# Predictions of a model fitted to DFT for materials that may not exist (not first-principles results)

With ML-r2SCAN meta-GGA, we obtain for Ba₂ZnN [P4/mmm] a predicted band gap Eg of 0.00 eV.
Calculations on C₁₈H₂₄O₂ [P1̄] with ML-r2SCAN+rVV10 yield a predicted band gap Eg of 3.63 eV.
Calculations on CdBeTe₂ [I4̄2d] with ML-r2SCAN meta-GGA yield a predicted band gap Eg of 2.32 eV.
Calculations on Ga₂Si₃Ge₃N₁₀ [P1̄] with ML-r2SCAN meta-GGA yield a predicted band gap Eg of 3.09 eV.
With ML-r2SCAN meta-GGA, we obtain for Cs₂NiH₅ [P4/mmm] a predicted band gap Eg of 0.66 eV.
Calculations on RbTlGa2S4 [P-6m2] with ML-r2SCAN+rVV10 yield a predicted band gap Eg of 1.92 eV.
Calculations on Hf₂N₂O [P3̄m1] with ML-r2SCAN meta-GGA yield a predicted band gap Eg of 1.84 eV.
With ML-r2SCAN+rVV10, we obtain for CsSc3Sb2Se2 [R-3m] a predicted band gap Eg of 0.00 eV.
With ML-r2SCAN+rVV10, we obtain for NaInSe₂ [P2₁2₁2₁] a predicted band gap Eg of 1.83 eV.
Calculations on Y₃CuSnS₇ [P6₃] with ML-r2SCAN meta-GGA yield a predicted band gap Eg of 1.84 eV.
With ML-r2SCAN meta-GGA, we obtain for LaWN₃ [Pna2₁] a predicted band gap Eg of 1.27 eV.
With ML-r2SCAN+rVV10, we obtain for H₃₅C₁₉N₇O₅ [Cmmm] a predicted band gap Eg of 3.06 eV.